Surrogate-model predictions

{"compound": "wurtzite ZnO", "system": "Pt(i)^+2", "method": "ML-predicted HSE06", "migration energy [eV]": 1.43}
{"compound": "CdTe", "space_group": "F-43m", "system": "mobile interstitial Hf [+2], zinc-blende", "method": "surrogate HSE06", "migration barrier [eV]": 1.28}
{"compound": "SiC", "system": "Co_int in the +1 charge state, 4H", "method": "ML-predicted r2SCAN", "migration energy [eV]": 2.23}